According to ML-r2SCAN+rVV10 with HSE06 band edges, the YF3(010)/ZrSiO4(110) heterojunction has a valence band discontinuity ΔE_v (positive if higher in the film) of -2.1 eV.